Estimates for ideal, clean interfaces

| Crystal | Functional | Work of separation [J/m²] |
|---|---|---|
| P-421c Pd4Se(100) on I4/m Ti5Te4(100) | ML-estimated r2SCAN+rVV10 | 2.15 |